Estimates, from a fitted model

For each compound: ML-estimated second-order elastic constant C13 [GPa]; ML-estimated atomic volume [Å³]; ML-estimated Young's modulus E [gigapascals]; ML-estimated volume modulus [GPa]
Co0.46Mn2.54O6Te | 102 11.77 136 137
NbO1.4Mo0.6 | 148 12.16 300 224
Mo5SiO2 | 182 12.93 277 260
EuFe2 | 48.9 17.47 88 81
Ge0.7Ti0.3O2 | 130 10.44 269 177
GeSeS | 10.1 26.3 29.6 17.9
Al0.69Sc0.31N | 126 11.17 245 165
HgI0.94Br0.06 | 14.1 35.3 18.3 15.8